Machine-learning estimates for possibly hypothetical materials (not simulated directly).

ML-r²SCAN+rVV10 with HSE06 band edges run on Cu4 S4 Ti1 (Pmma), Bi(Cu) center, at the defect's most favorable μ limit (remark: further charges may be stable) finished: ΔHf (EF = E_VBM + Eg/2) = 2.40 eV
ML-r2SCAN meta-GGA run on ScRhGa (P-62m), (20-21) surface finished: E_vac − EF = 3.92 eV
ML-r2SCAN meta-GGA run on B4 Lu2 O9(010) surface (Pc), from the bulk band edges finished: ionization potential (IP) = 7.27 eV
ML-r²SCAN+rVV10 run on non-crystalline Ge9Sb23Se6S62 (remark: a learned potential made the glass) finished: density (d) = 3.57 g cm⁻³
ML-r²SCAN+rVV10 run on C6H8BaO10S2 (P-1) finished: CBM effective mass = 8.8 mₑ
ML-r2SCAN meta-GGA run on Ge1 Mn1 Ni2 P2 (P-3m1), interchange of one Mn atom and one P atom, charge: 0 finished: formation energy of a close antisite pair = 2.18 eV
ML-r2SCAN meta-GGA run on amorphous Sc83Mo9Ta8 oxide (remark: a learned potential made the glass) finished: zero-frequency dielectric constant = 21.2
ML-r2SCAN meta-GGA run on amorphous SiO2/HfO2 with an oxide layer of 75% Po and 25% Dy (remark: a learned potential made the glass; this method failed a lab check; the HfO2 is largely crystalline) finished: ΔVT = -0.785 V
ML-r2SCAN meta-GGA run on AgMgInSe3 (C222) finished: CBM effective mass = 0.144 mₑ
ML-r2SCAN meta-GGA run on amorphous SiO2/HfO2 stack with an oxide layer whose cations are 75% tin and 25% vanadium (remark: a learned potential made the glass; this method failed a lab check; the HfO2 is largely crystalline) finished: ΔVT = -0.080 V
ML-HSE06 hybrid DFT run on Ba3TiIr2O9 (P63/mmc) finished: predicted VBM–CBM gap = 0.78 eV
ML-r2SCAN meta-GGA run on CuZnGaTe3 (Cm), (20-1) surface finished: ionization potential (IP) = 4.93 eV